Surrogate-model predictions

ML-estimated r2SCAN+rVV10 gives cubic Laves phase NdMg2(111) on top of loellingite FeAs2(001) (remark: this method failed a lab check: work of separation) an interface separation energy of 3.02 J/m².